Surrogate-model predictions

film of F-43m ZnSe(110) on I-42m Ag2ZnSnS4(001); ML-estimated r²SCAN+rVV10; work per unit area to separate the interface into two free surfaces 0.37 J m⁻²
Sc(0001)–SrHfO3(001) interface; ML-estimated r²SCAN+rVV10 (remark: this method failed a lab check: a work of adhesion's change between two substrates); reversible work per unit area to separate the interface into two free surfaces 2.17 J m⁻²
film of P21/m ZrSe3(001) on Fm-3m MnS(100); ML-estimated r²SCAN+rVV10; work per unit area to separate the interface into two free surfaces 0.44 J m⁻²
film of P6/mmm LaCu2(0001) on C2/m TaSb2(001); ML-estimated r²SCAN+rVV10; work per unit area to separate the interface into two free surfaces 2.72 J m⁻²
Sb(0001) on WC-ended W2C(110) (ζ-Fe2N structure); ML-estimated r²SCAN+rVV10 (remark: this method has passed no lab check, and failed one on pairs that react); reversible work per unit area to separate the interface into two free surfaces 2.09 J m⁻²
film of Fd-3m SrPd2(110) on Fd-3m C(110); ML-estimated r²SCAN+rVV10 (remark: this method failed a lab check: work of separation); work per unit area to separate the interface into two free surfaces 2.92 J m⁻²
film of Pmc21 AlGaN2(110) [wurtzite (10-10)] on Cmc21 Ag2GeS3(100); ML-estimated r²SCAN+rVV10; work per unit area to separate the interface into two free surfaces 0.72 J m⁻²
film of Fm-3m PbS(100) on Fddd InOF(101); ML-estimated r²SCAN+rVV10; work per unit area to separate the interface into two free surfaces 0.53 J m⁻²